Estimated by a model fitted to DFT

When Al on the Si site paired with substitutional Sb on the C sublattice in 4H-SiC is calculated with ML-HSE06, the equilibrium binding energy at the conduction band's bottom is 0.59 eV.

We ran ML-HSE06 on a single N atom replacing O as a nearest neighbour of substitutional Sn on the Hf site in baddeleyite-type HfO2 and found that its binding energy (positive if they attract) (N_O(+5) + Sn_Hf(0) → N_O–Sn_Hf(+5)) is 0.4 eV.